Pd₃Te₂(110)/CaSc₂O₄(100), lattice match 2 | ML-r2SCAN+rVV10 (remark: this method failed a lab check) | W_sep: 0.84 J m-2
a-Ge₂₀Sb₃₁Se₄₉ | ML-r2SCAN+rVV10 (remark: a learned potential made the glass) | mass density (ρ): 5.11 g/cm³
Si0.78125Ge0.21875/Si0.9375Ge0.0625 on Si0.25Ge0.75(001) | ML-HSE06 with spin–orbit coupling (remark: this method failed a lab check) | valence-band edge of Si₀.₇₈₁₂₅Ge₀.₂₁₈₇₅ above that of Si₀.₉₃₇₅Ge₀.₀₆₂₅: 0.07 eV
Fe₂Pd₃Ba(20-21) (P6/mmm) | ML-r2SCAN meta-GGA | energy of hydrogen adsorption with the regularized-restored SCAN (r²SCAN) functional: -0.68 eV
As₂S₂Se (R-3m) | ML-GW (G0W0@r2SCAN) | estimated band gap: 0.99 eV
Ce(001) on HfC(110) (rock salt structure) | ML-r2SCAN+rVV10 (remark: this method failed a lab check) | W_sep: 4.18 J m-2
bilayer MnBr2 | ML-r2SCAN+rVV10 (remark: this method failed a lab check) | work of separation W_sep: 0.195 J m-2
Ag(001) deposited on LiGaO₂(010) | ML-r2SCAN+rVV10 with HSE06 band edges | Schottky barrier Φn: 1.82 eV
amorphous 79.5SiO₂·13.3Sc₂O₃·7.2Al₂O₃ | ML-r2SCAN meta-GGA (remark: a learned potential made the glass) | estimated bandgap with tail states: 4.37 eV
IrSiS (P21/c), temperature: 300 | ML-r2SCAN+rVV10 | mean κ_lat at 300 K with no phonon–isotope scattering (r2SCAN phonon BTE): 36 W/m·K
hexagonal C(0001)/Sr₃Sn₂O₇(100) | ML-r2SCAN+rVV10 with HSE06 band edges (remark: this method failed a lab check) | Schottky barrier Φn: 2.96 eV
βI-CoLi₂SiO₄ | ML-r2SCAN+U and HSE06 | high-frequency dielectric constant ε∞: 2.84
a-Al₁₁Ge₅Se₈₄ | ML-r2SCAN with HSE06's shift (remark: a learned potential made the glass; this method failed a lab check) | estimated Eg (Tauc): 1.49 eV
amorphous Si64Hf36 oxide | ML-r2SCAN with HSE06's shift (remark: a learned potential made the glass; this method failed a lab check) | estimated Eg (Tauc): 6.18 eV
CrNi₂S₄ (Fd-3m) | ML-r2SCAN meta-GGA (remark: without LO-TO splitting) | maximum zone-center phonon frequency (no LO-TO splitting): 397 cm-1
Be2PoTe (R3m) | ML-HSE06 hybrid DFT | high-frequency dielectric constant ε∞: 7.58
InAg₂BS₄ (I-4), substitutional Co on the In site, under the most favorable growth conditions for the defect | ML-r2SCAN with HSE06 band edges (remark: further charges may be stable) | formation energy with the Fermi level at midgap: 0.26 eV
SrSiF6 (Fm-3m) | ML-r2SCAN meta-GGA | formation energy per atom: -3.75 eV/atom
CaCuNi₂(102) (P4/mmm) | ML-r2SCAN meta-GGA | E_vac − EF: 3.26 eV
Sn₃Sr₄O₁₀ (I4/mmm) | ML-r2SCAN meta-GGA | effective mass of electrons: 0.34 m_e
Eu₄Sn₂AgCu (R-3m) | ML-r2SCAN+rVV10 | estimated band gap: 0.00 eV
ZrOs on AlN(10-10) | ML-r2SCAN meta-GGA | interface energy per unit area: 2.22 J m-2
Er4S3 (R-3m), (0001) surface | ML-r2SCAN meta-GGA | E_vac − EF: 3.89 eV
ZnCu₂S₃ (Imm2), Cu vacancy migration, path: the easiest | ML-r2SCAN on a learned potential's paths | migration barrier Em: 0.78 eV
Im-3m Mo(110) on I-4 ZnGa2S4(100) | ML-r2SCAN+rVV10 with HSE06 band edges (remark: this method failed a lab check) | Schottky barrier Φn: 1.69 eV
I41/amd Sn(100) on P212121 ZnO2H2(101) | ML-r2SCAN+rVV10 (remark: this method failed a lab check) | W_sep: 0.55 J m-2
F-43m CdS(110) on P21/c SrNb2O6(010), fit 2 | ML-r2SCAN+rVV10 (remark: this method failed a lab check) | W_sep: 0.62 J m-2
GdSiBO5 (P31) | ML-HSE06, on the structure from r2SCAN | electronic contribution to the relative permittivity at the HSE06 level: 3.14
Cd₂Al₅NaSb₂Te₇ (P2/m) | ML-r2SCAN+rVV10 | estimated band gap: 1.33 eV
YPb₄TlSe₆ (I4₁/amd), temperature: 300 | ML-r2SCAN+rVV10 | mean κ_lat at 300 K with no phonon–isotope scattering (r2SCAN phonon BTE): 1.05 W/m·K
amorphous 58.3Ta₂O₅·15.7Sc₂O₃·20.9TiO₂·5.2SrO | ML-r2SCAN+rVV10 (remark: a learned potential made the glass) | mass density (ρ): 6.77 g/cm³
Mo₃Cr₂O₁₂ (C2/c) | ML-r2SCAN meta-GGA (remark: without LO-TO splitting) | maximum zone-center phonon frequency (no LO-TO splitting): 998 cm-1